Approximate values from a learned model for known or invented materials

When K4(O2)Cl2 in I4/mmm is calculated with ML-r2SCAN+rVV10, the hole effective mass is 4.1 m_e.
We ran ML-HSE06 on CsAcNb2O7 in P4/mmm and found that its predicted E_gap is 3.06 eV.